Surrogate-model predictions

ML-estimated r²SCAN+rVV10 predicts that rhombohedral RbDyO2 (0001) on cubic YN (100) has an ideal work of separation of 0.23 J/m².

ML-estimated r²SCAN+rVV10 gives WC-type ZrTe (10-10) on fcc Pt (111) an ideal work of separation of 1.76 J/m².

ML-estimated r²SCAN+rVV10 predicts that Cmcm TaB(010) on C2/m Al2O3(100) (remark: this method failed a lab check: work of separation) has an ideal work of separation of 1.28 J/m².

ML-estimated r²SCAN+rVV10 predicts that orthorhombic Pd3Te2 (010) on cubic YP (100) has an ideal work of separation of 1.59 J/m².